# Estimates from a network trained on simulations for real and hypothetical materials

We ran ML-r2SCAN on a (110) slab of Ru3Fe (P4/mmm, No. 123) and found that its surface energy σ is 2.76 J/m^2.
We ran ML-r2SCAN on Sc solute in hcp Co at 900 K and found that its segregation free energy at grain boundaries (ΔF_seg) is -0.67 eV.
We ran ML-r2SCAN on a (10-17) slab of Sr2Sc4TlIr2O18 (R3m, No. 160) and found that its WF is 5.92 eV.
When CrRuPtAl (F-43m, No. 216) is calculated with ML-r2SCAN, the plasma frequency ωp is 2.20 eV.
We ran ML-r²SCAN+rVV10 on K2Sr3I8 (C2/m) and found that its enthalpy of formation is -1.84 eV per atom.
When a PtTe2 contact to 1L phosphorene is calculated with ML-r²SCAN+rVV10, the Wad (unrelaxed) is 0.33 J/m^2.
We ran ML-RPBE on a (010) slab of TaNi2B2 (Cmc2_1, No. 36) and found that its E_ads(H) from RPBE is -0.52 eV.
We ran ML-r2SCAN on Na4Mn3As3O20 (C2/m, No. 12) and found that its static dielectric constant is 11.6.
We ran ML-r2SCAN on a neutral Sr vacancy in Sr2AlSbO6 (I4/m) (Sr-rich) and found that its formation energy is 9.92 eV.
When an antiperovskite Ti3InN(111)/hexagonal GaN(0001)A stack is calculated with ML-r²SCAN+rVV10 with HSE06 band edges (remark: this method failed a lab check), the n-type Schottky barrier is 1.18 eV.
When V3Pt on AlGaN2(000-1) is calculated with ML-r2SCAN, the interfacial energy is 0.91 J/m^2.
We ran ML-PBEsol on a (10-10) slab of Nb4VSe3N (P6_3mc, No. 186) and found that its WF is 4.17 eV.
When monolayer MoSSe (S side down) on Ti(10-11) is calculated with ML-r²SCAN+rVV10 with HSE06 band edges (remark: this method failed a lab check), the n-type Schottky barrier is 0.98 eV.
We ran ML-r²SCAN+U on FeV4O12 (P1, No. 1) (remark: without LO-TO splitting) and found that its maximum zone-center phonon frequency (no LO-TO splitting) is 1065 cm^-1.
When the CaF2(110) (fluorite structure)–Sn(100) interface is calculated with ML-r²SCAN+rVV10 with HSE06 band edges, the n-type Schottky barrier is 4.35 eV.
When interstitial gallium (Ga_i) diffusion in GaN (Fm-3m, No. 225) (ion charge: 3, path: the easiest) is calculated with ML-r²SCAN on a learned potential's paths, the migration barrier is 0.66 eV.
When Gd8Sb6Ir4Pb3 (C2/m) is calculated with ML-r2SCAN, the electron-phonon resistivity at 300 K is 105 μΩ·cm.
When Pnnm OsSb2(101) on C2/c LuNbO4(010) is calculated with ML-r²SCAN+rVV10 with HSE06 band edges, the VBM of OsSb2 relative to LuNbO4 is 4.01 eV.
We ran ML-r2SCAN on BaTi8Sn7O24 (R3) and found that its predicted E_gap is 1.79 eV.
When the (010) surface of W2Y2SiB4 (Immm) is calculated with ML-r2SCAN, the WF is 3.62 eV.
When TbRhSn (Pnma, No. 62) is calculated with ML-r2SCAN, the K0 is 113 GPa.
When a fcc Cu(111)/wurtz-stannite Cu2HgSiSe4(010) stack is calculated with ML-r²SCAN+rVV10 with HSE06 band edges (remark: this method failed a lab check), the n-type Schottky barrier is 0.07 eV.
We ran ML-r²SCAN+rVV10 with HSE06 band edges on a body-centered tetragonal In(101)/fergusonite GdNbO4(110) stack, lattice match 3 (remark: this method failed a lab check; 4f levels left out) and found that its n-type Schottky barrier is 1.58 eV.
We ran ML-HSE06 on Al4SiS8 (C2/m, No. 12) and found that its optical permittivity ε_opt is 5.66.